Estimated by a model fitted to DFT

delafossite PtCoO2(0001) covered by tetragonal NbPd3(112) was studied in ML-r2SCAN+rVV10, where its separation work equals 5.93 J/m^2.